{"compound": "Ba6Au3P", "space_group": "R-3c", "method": "ML-r²SCAN", "predicted bandgap [eV]": 0.00}
{"compound": "Ba4Yb7LuNi4O20", "space_group": "I-4", "method": "ML-r²SCAN+U", "predicted bandgap [eV]": 0.83}
{"compound": "Sc3Mg2Ru", "space_group": "Cmmm", "method": "ML-r²SCAN", "predicted bandgap [eV]": 0.00}
{"compound": "Sr₂HfThAs₄", "space_group": "P2/m, No. 10", "method": "ML-r²SCAN+rVV10", "predicted bandgap [eV]": 0.00}
{"compound": "Sr₅Mg₂In₇SnAu₃", "space_group": "P4̄m2, No. 115", "method": "ML-r²SCAN", "predicted bandgap [eV]": 0.00}
{"compound": "CaV₂Co₁₀", "space_group": "Immm, No. 71", "method": "ML-r²SCAN", "predicted bandgap [eV]": 0.00}
{"compound": "V5Al8", "space_group": "Fmm2", "method": "ML-r²SCAN", "predicted bandgap [eV]": 0.00}
{"compound": "MnVSe₄", "space_group": "C2/m, No. 12", "method": "ML-r²SCAN+rVV10", "predicted bandgap [eV]": 0.00}
{"compound": "BaSrZnWO₆", "space_group": "F4̄3m, No. 216", "method": "ML-r²SCAN", "predicted bandgap [eV]": 3.45}
{"compound": "Ce2MnNb5Fe3Pd2", "space_group": "Imm2", "method": "ML-r²SCAN", "predicted bandgap [eV]": 0.00}
{"compound": "LiMgAlP₂", "space_group": "Pna2₁, No. 33", "method": "ML-r²SCAN", "predicted bandgap [eV]": 2.18}
{"compound": "AgSnVO4", "space_group": "Imma", "method": "ML-r²SCAN+U+rVV10", "predicted bandgap [eV]": 0.82}
{"compound": "Na₃Y₂AcS₆", "space_group": "P2₁, No. 4", "method": "ML-r²SCAN", "predicted bandgap [eV]": 2.90}
{"compound": "BeAl₄P₄Se", "space_group": "Pmn2₁, No. 31", "method": "ML-r²SCAN", "predicted bandgap [eV]": 2.15}
{"compound": "Sr₄Bi₃H", "space_group": "Im3̄m, No. 229", "method": "ML-r²SCAN+rVV10", "predicted bandgap [eV]": 0.00}
{"compound": "ScMn₆Si₆", "space_group": "Immm, No. 71", "method": "ML-r²SCAN", "predicted bandgap [eV]": 0.00}